Estimates, from a fitted model

For each compound: ML-estimated linear coefficient of thermal expansion [×10⁻⁶ K⁻¹]; ML-estimated formation energy [eV per atom]; ML-estimated atomic volume Ω [Å³]
NiO2: 9.4, -0.77, 9.76
Mo₀.₅₃Ta₀.₄₇ (Im3̄m): 6.5, -0.19, 16.62
Dy₄Ge₃O₁₂: 5.0, -3.06, 13.62
NaAgSb₂O₄: 16.3, -1.33, 16.54
Cu₃Al₂Si₃O₁₂ (Ia3̄d): 5.9, -2.56, 9.44
LiCrSe2: 18.0, -1.02, 18.20
KVO₂: 16.1, -2.32, 13.84
Ba0.131C0.131Fe2N0.658: 15.0, -0.11, 11.30